Calculated results with some random noise added

Formula	Symmetry	Case	Method	Ε(+1/-1) − E_V [eV]
hexagonal La2O3	P-3m1	nearest-neighbor pair of Zr in place of one La atom and Y in place of one La atom	approximate HSE06	4.77